{"compound": "Ba5Pt2O9", "space_group": "P321, trigonal", "system": "Sc substitutional on O", "method": "ML-HSE06", "remark": "further charges may be stable", "ε(0/-) − E_v [eV]": 1.8}